{"formula": "a-Si0.71B0.29O0.279N1.051", "xc": "ML-r2SCAN", "remark": "a learned potential made the glass", "static relative permittivity": 7.01}
{"formula": "a-Al9Sb31Se60 (at.%)", "xc": "ML-r2SCAN", "remark": "a learned potential made the glass", "static relative permittivity": 23.3}
{"formula": "amorphous Ga29Sb11Se34Te26", "xc": "ML-r2SCAN", "remark": "a learned potential made the glass", "static relative permittivity": 18.1}
{"formula": "amorphous Si66Ca22Al12 oxide", "xc": "ML-r2SCAN", "remark": "a learned potential made the glass", "static relative permittivity": 6.21}
{"formula": "a-(TeO2)0.727(Bi2O3)0.136(HfO2)0.068(ZrO2)0.068", "xc": "ML-r2SCAN", "remark": "a learned potential made the glass", "static relative permittivity": 22.0}
{"formula": "a-(Bi2O3)0.429(PbO)0.457(ZrO2)0.114", "xc": "ML-r2SCAN", "remark": "a learned potential made the glass", "static relative permittivity": 22.4}
{"formula": "amorphous P61Zr39 oxide", "xc": "ML-r2SCAN", "remark": "a learned potential made the glass", "static relative permittivity": 8.8}
{"formula": "amorphous Sn77P15Zn8 oxide", "xc": "ML-r2SCAN", "remark": "a learned potential made the glass", "static relative permittivity": 13.0}
{"formula": "amorphous Zn43Ni36W21 oxide", "xc": "ML-r2SCAN", "remark": "a learned potential made the glass", "static relative permittivity": 12.8}
{"formula": "a-(WO3)0.52(HfO2)0.31(ZnO)0.17", "xc": "ML-r2SCAN", "remark": "a learned potential made the glass", "static relative permittivity": 12.2}
{"formula": "a-(GeO2)0.529(Y2O3)0.235(In2O3)0.235", "xc": "ML-r2SCAN", "remark": "a learned potential made the glass", "static relative permittivity": 14.1}
{"formula": "amorphous Si60B37P3 oxide", "xc": "ML-r2SCAN", "remark": "a learned potential made the glass", "static relative permittivity": 3.65}